Learned estimates of DFT results for known or invented materials (not first-principles results):

Compound  Space group  Functional  Unscreened Drude plasma energy [eV]
B$_{4}$MnSc  P6/mmm, hexagonal  ML-r2SCAN  3.81
FeSn$_{2}$Zr  Pbam, orthorhombic  ML-r2SCAN  2.46
PbRhSr$_{3}$  Fmmm, orthorhombic  ML-r2SCAN  2.57
Ir$_{6}$VW  P4/mmm, tetragonal  ML-r2SCAN  5.63
Al$_{3}$FeIr$_{4}$  Pmmm, orthorhombic  ML-r2SCAN  3.36
CoO$_{8}$Pd$_{6}$  Fm$\bar{3}$m, cubic  ML-r²SCAN+U  1.60
YZn5Ga7  Imm2  ML-r2SCAN  6.20
Au$_{2}$Mg$_{3}$PtY$_{3}$  P$\bar{6}$2m, hexagonal  ML-r2SCAN  3.74
GaIrTm  Pnma, orthorhombic  ML-r2SCAN  3.86
Al$_{5}$C$_{7}$Ca$_{28}$N$_{4}$S$_{35}$  C2/m, monoclinic  ML-r2SCAN  1.00
GaNb$_{2}$V  Cmcm, orthorhombic  ML-r2SCAN  3.21
Ge$_{2}$PtRhSi$_{2}$  P4mm, tetragonal  ML-r2SCAN  4.68